Machine-learning estimates, not calculations

compound  space group  case  method  remark  result
c-indium(III) oxide  -  complex of sulfur replacing oxygen and molybdenum replacing indium (SO–MoIn)  ML-predicted HSE06  shallow levels aren't counted  E(+3/+2) - E<sub>VBM</sub> 1.6 eV
α-quartz silicon dioxide  P3<sub>2</sub>21, no. 154  complex of chromium at an interstitial site and a vacancy on the silicon sublattice (Cr<sub>i</sub>–V<sub>Si</sub>)  estimated HSE06  shallow levels aren't counted  E(−2/−3) - E<sub>VBM</sub> 7.17 eV
monoclinic hafnia  -  complex of a hafnium interstitial and sodium replacing hafnium (Hf<sub>i</sub>–Na<sub>Hf</sub>)  ML-predicted HSE06  shallow levels aren't counted  E(+3/+1) - E<sub>VBM</sub> 0.78 eV
silicon-I  -  complex of a substitutional chlorine atom and a substitutional gold atom (ClSi–AuSi)  surrogate HSE06  shallow levels aren't counted  E(0/−1) - E<sub>VBM</sub> 1.05 eV
4H-SiC  P63mc  F on C's site next to interstitial K  ML-predicted HSE06  shallow levels aren't counted  E(+1/0) - E<sub>VBM</sub> 2.34 eV
wurtzite aluminum nitride  -  complex of nickel replacing aluminum and arsenic replacing nitrogen (NiAl–AsN)  estimated HSE06  shallow levels aren't counted  E(+1/0) - E<sub>VBM</sub> 1.81 eV
hexagonal boron nitride  -  complex of cobalt at an interstitial site and silicon replacing boron (Co<sub>i</sub>–Si<sub>B</sub>)  estimated HSE06  shallow levels aren't counted  E(+1/0) - E<sub>VBM</sub> 2.88 eV
rutile germania  P4<sub>2</sub>/mnm, no. 136  complex of potassium at an interstitial site and a vacancy on the oxygen sublattice (K<sub>i</sub>–V<sub>O</sub>)  surrogate HSE06  shallow levels aren't counted  E(+3/+1) - E<sub>VBM</sub> 2.07 eV
β-gallium(III) oxide  C2/m, no. 12  complex of iron replacing gallium and boron replacing gallium (FeGa–BGa)  ML-HSE06  shallow levels aren't counted  E(+2/+1) - E<sub>VBM</sub> 0.33 eV
wurtzite GaN  P63mc  As on N's site next to Lu on Ga's site  estimated HSE06  shallow levels aren't counted  E(+4/+2) - E<sub>VBM</sub> 0.02 eV